Predictions of a model fitted to DFT for possibly hypothetical materials.

crystal; functional; remark; static dielectric constant
amorphous Ta0.57Si0.28Hf0.15Ox; ML-DFT (r2SCAN); a learned potential made the glass; 12.2
amorphous Ga0.55Si0.24Ge0.21Ox; ML-DFT (r2SCAN); a learned potential made the glass; 8.1
amorphous Mg0.35Al0.31Zr0.23Ti0.11Ox; ML-DFT (r2SCAN); a learned potential made the glass; 14.4
amorphous La63Ti24Ta13 oxide; ML-DFT (r2SCAN); a learned potential made the glass; 24.1
amorphous titanium aluminum oxynitride (Ti0.84Al0.16O0.678N0.828); ML-DFT (r2SCAN); a learned potential made the glass; 31.6
amorphous Hf0.5Zr0.36Ta0.14Ox; ML-DFT (r2SCAN); a learned potential made the glass; 21.0
amorphous La51Si35Zr14 oxide; ML-DFT (r2SCAN); a learned potential made the glass; 17.1
amorphous Ge35As21Sb12Se32; ML-DFT (r2SCAN); a learned potential made the glass; 20.9
amorphous Al0.44Ge0.31B0.15La0.1Ox; ML-DFT (r2SCAN); a learned potential made the glass; 9.1
amorphous ZrHfGeOx (Zr:Hf:Ge = 88:7:5); ML-DFT (r2SCAN); a learned potential made the glass; 23.0
amorphous Y49Mo26Ti13W12 oxide; ML-DFT (r2SCAN); a learned potential made the glass; 17.4
amorphous Ge45Al32Zn23 oxide; ML-DFT (r2SCAN); a learned potential made the glass; 9.1
amorphous Sn22Ge27Te51; ML-DFT (r2SCAN); a learned potential made the glass; 40.3
amorphous Ge0.49Y0.37Se0.14; ML-DFT (r2SCAN); a learned potential made the glass; 19.8
amorphous silicon-nitrogen (73 at.% Si and 27 at.% N, 2.742 g/cc); ML-DFT (r2SCAN); a learned potential made the glass; 16.0
amorphous Al0.59Hf0.22B0.19Ox; ML-DFT (r2SCAN); a learned potential made the glass; 9.8
amorphous Ge93Ni7 oxynitride with 50% N; ML-DFT (r2SCAN); a learned potential made the glass; 10.0
amorphous silicon-nitrogen (56 at.% Si and 44 at.% N, 2.618 g/cc); ML-DFT (r2SCAN); a learned potential made the glass; 11.0
amorphous Ta0.53Hf0.28Al0.19Ox; ML-DFT (r2SCAN); a learned potential made the glass; 16.0
amorphous Si29Ge23S48; ML-DFT (r2SCAN); a learned potential made the glass; 8.9
amorphous aluminum boron oxynitride (Al0.65B0.35O0.947N0.368); ML-DFT (r2SCAN); a learned potential made the glass; 7.5
amorphous silicon phosphorus oxynitride (Si0.94P0.06O0.911N0.746); ML-DFT (r2SCAN); a learned potential made the glass; 5.88
amorphous La0.32Mg0.24Y0.23Ti0.21Ox; ML-DFT (r2SCAN); a learned potential made the glass; 20.6
amorphous tin indium gallium oxide (In/(Sn+In+Ga) = 0.37, Ga/(Sn+In+Ga) = 0.19); ML-DFT (r2SCAN); a learned potential made the glass; 14.8